Calculated results with some random noise added

Compound & Symmetry & Case & Method & Remark & Result \\
\hline
4H-silicon carbide & - & N$_\text{i}$–N$_\text{i}$ & approximate hybrid DFT (HSE06) & the host may rearrange around N_i–N_i(+2); N_i can rearrange into a lower defect & binding energy (positive if they attract) (N_i(+1) + N_i(+1) → N_i–N_i(+2)) 3.78 eV \\
α-germanium & - & V$_\text{Ge}$–In$_\text{Ge}$ & approximate hybrid DFT (HSE06) & - & binding energy (positive if they attract) (Fermi level at the valence band's top) 1.89 eV \\
wurtzite gallium(III) nitride & - & Ga$_\text{i}$–Al$_\text{Ga}$ & approximate hybrid DFT (HSE06) & the host may rearrange around Al_Ga–Ga_i(+1) & binding energy (positive if they attract) (Fermi level at the conduction band's bottom) 0.14 eV \\
diamond cubic Si & Fd-3m & As on Si's site next to a vacancy of Si & approximate hybrid DFT (HSE06) & the host may rearrange around v_Si(-2) & binding energy (positive if they attract) (As_Si(+1) + v_Si(-2) → As_Si–v_Si(-1)) 1.24 eV \\
monoclinic hafnium dioxide & - & Y$_\text{Hf}$–Ti$_\text{Hf}$ & approximate hybrid DFT (HSE06) & - & binding energy (positive if they attract) (Ti_Hf(0) + Y_Hf(-1) → Ti_Hf–Y_Hf(-1)) 0.59 eV \\
ordered Hf$_{0.5}$Zr$_{0.5}$O$_{2}$ & Pc & W$_\text{Hf}$–F$_\text{O}$, an ordered alloy & approximate hybrid DFT (HSE06) & - & binding energy (positive if they attract) (F_O(+1) + W_Hf(0) → F_O–W_Hf(+1)) 0.14 eV \\
C & Fd-3m & Sn on C's site next to a vacancy of C & approximate hybrid DFT (HSE06) & - & binding energy (positive if they attract) (Sn_C(0) + v_C(-2) → Sn_C–v_C(-2)) 11.26 eV \\
beta-Ga2O3 & C2/m & C on O's site next to interstitial Ga & approximate hybrid DFT (HSE06) & C_O–Ga_i(+6) may not be converged & binding energy (positive if they attract) (C_O(+3) + Ga_i(+3) → C_O–Ga_i(+6)) -1.24 eV \\
cubic yttrium(III) oxide & - & H$_\text{i}$–Al$_\text{Y}$ & approximate hybrid DFT (HSE06) & - & binding energy (positive if they attract) (Fermi level at the host's own trapped hole's level) -0.05 eV \\
monoclinic zirconium oxide & P2$_{1}$/c & Ca$_\text{Zr}$–C$_\text{O}$ & approximate hybrid DFT (HSE06) & the host may rearrange around C_O–Ca_Zr(+1) & binding energy (positive if they attract) (C_O(+3) + Ca_Zr(-2) → C_O–Ca_Zr(+1)) 1.87 eV \\
zinc-blende boron nitride & - & V$_\text{B}$–S$_\text{N}$ & approximate hybrid DFT (HSE06) & S_N–v_B(0) has rearranged away from the named sites & binding energy (positive if they attract) (between neutral defects) 7.31 eV \\
2H-tungsten diselenide & - & N$_\text{Se}$–N$_\text{Se}$ & approximate hybrid DFT (HSE06) & N_Se–N_Se(-1) has its parts in two layers & binding energy (positive if they attract) (N_Se(-1) + N_Se(0) → N_Se–N_Se(-1)) 0.08 eV \\
sapphire (aluminium oxide) & - & Ge$_\text{Al}$–C$_\text{Al}$ & approximate hybrid DFT (HSE06) & - & binding energy (positive if they attract) (C_Al(-1) + Ge_Al(+1) → C_Al–Ge_Al(0)) 1.31 eV \\
HfSiO4 & I41/amd & F on O's site next to F on O's site & approximate hybrid DFT (HSE06) & some electrons of F_O–F_O(-4) may be the host's own; the host may rearrange around F_O(-1) & binding energy (positive if they attract) (F_O(-1) + F_O(-1) + 2 e⁻ → F_O–F_O(-4)) 0.52 eV \\